Estimates, from a fitted model

Each compound, then its ML-estimated zero-frequency dielectric constant
SrTi(VSe₄)₂ (No. 15) 19
Y₆ErTaTi₇O₂₇ 49
CaIn4Se12Ta2 20
Ba₂PrNbTe₆ 25
Ba₇Sc₆Ga₂O₁₉ (No. 194) 19
Lu₀.₉Rh₀.₁CoO₃ 17
SmZrNbO₆ 28
Ba5Lu6S2O20 13
CsEuZrO₄ 18
Na2Co0.08Be0.92GeO4 7.2
Ca3H14Mo3N2O16 6.9
ErTiNbO₆ 26
SrSc₂O₄ (strontium scandate) 17
KNdO₂ 14
TiMg₀.₁Pb₀.₉O₃ 100
RbNdTa2O7 42